ML estimates for known or invented materials (not simulated directly):

Calculations on a RhSb/aluminum arsenide (001) stack with ML-DFT (r2SCAN) yield an interfacial energy γ of 0.80 J/m2.
With ML-r2SCAN+rVV10, we obtain for a stack of two Nb2O5 monolayers (remark: this method failed a lab check) a work of separation of 0.435 J/m2.
With ML-r2SCAN and r2SCAN+rVV10, we obtain for Sc2ZnS4 in Fd-3m an εs of 15.0.
With ML-r2SCAN with HSE06's shift, we obtain for amorphous Al18.3La14.8Ta4.9O62 (remark: a learned potential made the glass; this method failed a lab check) an estimated Tauc bandgap Eg of 5.45 eV.
With ML-DFT (r2SCAN), we obtain for BaSmCuS3 in Cmcm an E_form of -1.98 eV atom⁻¹.
With ML-DFT (r2SCAN), we obtain for amorphous FePb (atomic ratio Fe:Pb = 94:6) (remark: a learned potential made the glass; the modulus is about 15% above a fully relaxed glass's) a tensile modulus of 124 GPa.
Calculations on La2Sr2As2C in I4/mmm with ML-r2SCAN+rVV10 yield an estimated Eg of 0.00 eV.
With ML-r2SCAN with HSE06 band edges, we obtain for Ta3B4 on H-terminated diamond(110) (remark: this method failed a lab check) a ΦBn of 4.91 eV.
Calculations on a (021)-oriented surface of In3Sc4Zr3Sr in Fmm2 with ML-DFT (r2SCAN) yield an E_vac − EF of 3.27 eV.
Calculations on amorphous AsSeS (atomic ratio As:Se:S = 6:25:69) with ML-r2SCAN+rVV10 (remark: a learned potential made the glass) yield an energy of formation of 0.08 eV atom⁻¹.
With ML-r2SCAN+rVV10, we obtain for a tantalum(V) nitride (001)/triiron aluminide (110) stack (remark: this method failed a lab check) a work of separation of 2.46 J/m2.
Calculations on GdBaKRbSe3I in P21/m with ML-DFT (r2SCAN) yield an E_form of -1.94 eV atom⁻¹.
Calculations on largely disordered SbW in contact with amorphous zirconia, with 4.5 O/nm² at the interface with ML-DFT (r2SCAN) (remark: a learned potential made the glass; this method failed a lab check) yield an effective work function of the metal on the dielectric of 4.49 eV.
With ML-r2SCAN with HSE06 band edges, we obtain for a ScPt3/aluminum nitride (10-10) stack (remark: this method failed a lab check) a ΦBn of 2.92 eV.
With ML-GW (G0W0 from r2SCAN), we obtain for BiAs3O9 in P21/m an estimated Eg of 5.30 eV.
With ML-r2SCAN+rVV10, we obtain for the (10-10) surface of Sc6NiSn2 in P-62m a specific surface energy of 1.35 J/m2.